compound; space group; system; functional; remark; result
amorphous Si₂₇.₂B₇.₇Ba₅.₇O₃₅.₁N₂₄.₄; -; -; ML-r2SCAN+rVV10; a learned potential made the glass; Young's modulus 87 GPa
Ir2Si on ZnTe(001); -; -; ML-r²SCAN; -; interface energy 1.24 J/m²
orthorhombic CaGaLiMoO₆; Ibam, #72; -; ML-r²SCAN; -; estimated band-gap energy 2.66 eV
SrCuGe4O10; P4/ncc; -; ML-HSE; -; optical permittivity ε_opt 2.97
ReSi2; P63/mmc; (10-10) surface; ML-r²SCAN; -; surface energy σ 1.67 J/m²
amorphous Nb89Si11 at 2.525 g/cm³; -; -; ML-r2SCAN+rVV10; a learned potential made the glass; Young's modulus 149 GPa
Pnma Sb2Se3(100) on Pnma LaFeO3(100); -; -; ML-r2SCAN+rVV10; this method failed a lab check; work of separation (WoS) 0.51 J/m²
LaPdSbO6; P-31c; neutral O vacancy, O-rich; ML-r²SCAN; -; E_f 2.73 eV
CuTa2S4; Pmc21; -; ML-GGA-PBEsol; -; E_form -0.98 eV atom⁻¹
orthorhombic Cr₃InMn₂Se₈; Pnna, #52; -; ML-r²SCAN; without LO-TO splitting; highest phonon wavenumber at q = 0 (without LO–TO splitting) 277 cm^-1
amorphous silicon-selenium (28 at.% Si and 72 at.% Se); -; -; ML-r2SCAN+D3; a learned potential made the glass; estimated Eg excluding tail states 2.25 eV
Na4YTi3Se8; P63mc; -; ML-HSE06+D3; -; estimated band-gap energy 1.40 eV
monoclinic O₈Sb₂Te; C2/m, #12; -; ML-HSE; -; estimated band-gap energy 2.52 eV
orthorhombic Rb₃S₂TaTe₂; Fmm2, #42; T/K = 300; ML-r2SCAN+rVV10; -; phonon thermal conductivity of the isotopically pure crystal 0.37 W/(m·K)
InAs/AlP heterojunction (substrate: AlAs₀.₈₇₅Sb₀.₁₂₅(001)); -; -; ML-HSE06 + SOC; this method failed a lab check; electron barrier from the first layer into the second layer 0.37 eV
Fm-3m NbC(100) on Fm-3m BaO(100); -; -; ML-r2SCAN+rVV10; this method failed a lab check; work of separation (WoS) 0.81 J/m²